Surrogate-model predictions

Within ML-predicted HSE06, the Fe interstitial and Cl substituting for Si side by side in 4H-SiC (remark: shallow levels aren't counted) is found to have a transition level above valence band (-1/-2) of 3.14 eV.
A single P atom replacing N directly beside the Mn-on-B substitution in c-BN was studied in estimated HSE06 (remark: shallow levels aren't counted), where its location of ε(0/-1) above the valence band edge equals 3.39 eV.
Within ML-estimated HSE06, the Mn_Al-Sr_Al pair in theta-Al2O3 (C2/m) (remark: shallow levels aren't counted) is found to have a (0/-1) level measured from the valence band maximum of 2.35 eV.
Cu on Ce's site next to Se on O's site in cubic CeO2 was studied in ML-HSE06 (remark: shallow levels aren't counted), where its transition level above valence band (+1/-1) equals 1.71 eV.
Within ML-HSE06, the nearest-neighbour configuration of an interstitial Co atom and As substituting for N in wurtzite GaN (P63mc) (remark: shallow levels aren't counted) is found to have a +2/+1 level relative to the VBM of 1.43 eV.
Within ML-predicted HSE06, a Sc_Zr substitution next to an extra, interstitial Ni atom in monoclinic ZrO2 (remark: shallow levels aren't counted) is found to have a location of ε(+3/+2) above the valence band edge of 0.18 eV.
Within ML-estimated DFT-HSE06, a pair made of vanadium in an interstitial position and O in an interstitial position in elemental silicon (Si) (remark: shallow levels aren't counted) is found to have a transition level above valence band (+1/0) of 1.1 eV.
Within surrogate HSE06, the P_O-V_Si complex in alpha-quartz SiO2 (P3221) (remark: shallow levels aren't counted) is found to have a transition level above valence band (0/-1) of 4.26 eV.
Within surrogate HSE06, one Zr atom in place of a host Al atom immediately neighbouring substitutional Lu on the Al site in 2H-AlN (remark: shallow levels aren't counted) is found to have a +1/0 ionization level above the VBM of 4.28 eV.
The Ca_W-Ta_W complex in tungstenite (WS2) (P63/mmc) was studied in ML-HSE06 (remark: shallow levels aren't counted), where its 0/-1 level, VBM-referenced equals 0.23 eV.
Within ML-predicted HSE06, Br on Te's site next to Br on Te's site in zinc-blende CdTe (F-43m) (remark: shallow levels aren't counted) is found to have a transition level for +2/0 relative to the VBM of 1.46 eV.
Within ML-predicted HSE06, the first-neighbour pair formed by one Fe atom in place of a host Y atom and the Cl_O substitutional defect in C-type Y2O3 (remark: shallow levels aren't counted) is found to have a thermodynamic -2/-3 level above the valence band of 5.61 eV.
The first-neighbour pair formed by a single Te atom replacing S and the V_Mo defect in bulk 2H-MoS2 was studied in surrogate HSE06 (remark: shallow levels aren't counted), where its position of the 0/-1 level above the VBM equals 0.36 eV.
Within surrogate HSE06, the first-neighbour pair formed by Cl on the N sublattice and the Li_i defect in Si2N2O (Cmc21) (remark: shallow levels aren't counted) is found to have a ε(+1/-1) − E_V of 4.79 eV.
Zn substituting for Ga beside C on the Ga site in β-Ga2O3 (C2/m) was studied in ML-predicted HSE06 (remark: shallow levels aren't counted), where its (+2/+1) level measured from the valence band maximum equals 0.47 eV.
Within ML-estimated HSE06, an extra, interstitial iron atom beside a Sr_Hf substitution in monoclinic HfO2 (remark: shallow levels aren't counted) is found to have a ε(0/-1) − E_V of 2.87 eV.
Within ML-predicted HSE06, the Ga_C-Zr_C pair in diamond (remark: shallow levels aren't counted) is found to have a transition level above valence band (+1/0) of 1.74 eV.
The Ba_Sc-Cr_i complex in cubic Sc2O3 was studied in surrogate HSE06 (remark: shallow levels aren't counted), where its transition level above valence band (+1/0) equals 3.27 eV.
Within estimated HSE06, the Ge_Si-P_Si pair in β-Si3N4 (remark: shallow levels aren't counted) is found to have a transition level above valence band (+1/-1) of 3.9 eV.
Within estimated HSE06, the C_O-Co_i pair in cassiterite (SnO2) (remark: shallow levels aren't counted) is found to have a +1/0 ionization level above the VBM of 2.41 eV.
Within ML-predicted HSE06, one W atom in place of a host Hf atom as a nearest neighbour of an extra H atom between lattice sites in hafnon, HfSiO4 (remark: shallow levels aren't counted) is found to have a ε(+1/0) − E_V of 4.38 eV.
O on S's site next to a vacancy of S in zinc-blende ZnS (F-43m) was studied in ML-estimated HSE06 (remark: shallow levels aren't counted), where its +2/0 charge-state transition energy above the VBM equals 1.58 eV.
Within ML-predicted HSE06, N on the O site paired with Zr substituting for In in crystalline InGaZnO4, with Ga and Zn ordered in rows (remark: shallow levels aren't counted) is found to have a location of ε(+5/+1) above the valence band edge of 0.72 eV.
Within estimated HSE06, the nearest-neighbour configuration of Al on the Ge sublattice and an extra Ni atom between lattice sites in α-quartz GeO2 (P3121) (remark: shallow levels aren't counted) is found to have a 0/-1 thermodynamic level (from VBM) of 3.81 eV.